Surrogate-model predictions for materials that may not exist (not calculations).

Compound  Symmetry  Case  Method  Remark  Result
Mg4AsP3W8  P-3m1  -  ML-LDA  -  B0 172 GPa
interface between amorphous B0.6Ti0.4O1.7 and InGaAs2  -  -  ML-r²SCAN with hybrid band edges  a learned potential made the glass; this method failed a lab check  barrier height for electrons going from InGaAs2 to B0.6Ti0.4O1.7 2.15 eV
Fe3Zn  Pm-3n, #223  iron vacancy diffusion, path: the easiest  ML-r²SCAN on a learned potential's paths  -  Em 0.67 eV
Sr4Zn3Si3O13  P-43n, #218  (110) surface plane  ML-r²SCAN+rVV10  -  valence band maximum below the vacuum level 4.93 eV
1L HfS2 supported on PtTe2  -  -  ML-r²SCAN+rVV10 with HSE06 band edges  this method failed a lab check  Schottky barrier Φn 0.25 eV
NiNb2O6  P42/mnm, #136  -  ML-r²SCAN+U and HSE06  -  ion-clamped dielectric constant 5.41
BaFeTi2O6  P42/nmc, #137  -  ML-r²SCAN+U  -  B0 194 GPa
amorphous Cr78B14Al8  -  -  ML-r²SCAN  a learned potential made the glass  density ρ 6.18 g/cm^3
Ca3P3N7  P42/m, #84  at T = 300 K  ML-r²SCAN  -  isotopically pure κph 3.6 W m-1 K-1
H2O  Fm-3m, #225  oxygen-site vacancy (VO)  ML-r²SCAN with HSE06 band edges  further charges may be stable  (0/+1) donor level above the valence band 3.00 eV
Y4Al2NiPt3  P-42m, #111  (110) surface plane  ML-r²SCAN  -  surface energy σ 1.30 J/m²
amorphous Co76Zr17Al7  -  -  ML-r²SCAN  a learned potential made the glass  E_form -0.06 eV/atom
FeGe5  P-6m2, #187  -  ML-r²SCAN  -  estimated energy band gap 0.00 eV
amorphous Sb52Sc28Sn15In5 oxide  -  -  ML-r²SCAN  a learned potential made the glass  εs 15.1
HfNiGe2  Pbam, #55  -  ML-r²SCAN  -  shear modulus G 80 GPa
amorphous Ge35As13Ag52  -  -  ML-r²SCAN+rVV10  a learned potential made the glass  density ρ 7.73 g/cm^3
amorphous Ge18S31Se26Te25  -  -  ML-r²SCAN+rVV10  a learned potential made the glass  E_form -0.08 eV/atom
CaC2O4  Pmna, #53  (100) surface plane  ML-r²SCAN  -  valence band maximum below the vacuum level 7.07 eV
Sc3RuC4/H-terminated diamond (111)  -  -  ML-r²SCAN  -  specific interface energy γi 0.43 J/m²
Ba3Ra3Zr4Bi2O18  P-3m1, #164  -  ML-HSE06  -  estimated energy band gap 1.26 eV
P4BiSbSe2  P2/m, #10  -  ML-r²SCAN  -  B0 35.7 GPa
UCrO6  P21/c  -  ML-r²SCAN  -  electron effective mass m* 12.9 m_e
Ni3GeV4O16  C2/m  (10-1) surface  ML-r²SCAN  -  valence band maximum below the vacuum level 7.45 eV
TmOI  P4/nmm, #129  -  ML-r²SCAN+rVV10  -  B0 40.1 GPa
InOCl  Pmmn, #59  -  ML-r²SCAN+rVV10  without LO-TO splitting  highest optical phonon frequency at Γ 597 cm^-1
AgTaO3/PbZr0.75Sn0.25O3 on PbTiO3(001)  -  -  an ML model of a dielectric-dependent hybrid + spin-orbit coupling  this method failed a lab check  barrier height for electrons going from AgTaO3 to PbZr0.75Sn0.25O3 0.15 eV
amorphous Zn80H20 at 1.867 g/cm³  -  -  ML-r²SCAN+rVV10  a learned potential made the glass  tensile modulus 64 GPa
1L ZrS2 supported on Sb (01-12)  -  -  ML-r²SCAN+rVV10 with HSE06 band edges  this method failed a lab check  Schottky barrier Φn 0.27 eV
V in Mo at 900 K  -  -  ML-r²SCAN  -  grain-boundary segregation free energy ΔG_seg -0.02 eV
Zn2Fe2OSe3  P-4m2, #115  -  ML-r²SCAN  -  effective hole mass 4.0 m_e
HfNb2O7  Pnna, #52  actinium dopant on an oxygen site (AcO)  ML-r²SCAN with HSE06 band edges  further charges may be stable  (0/+1) donor level above the valence band 3.78 eV
amorphous Si75Sc17Ti8 oxynitride with 37% N  -  -  ML-HSE06  a learned potential made the glass  estimated bandgap with tail states 3.42 eV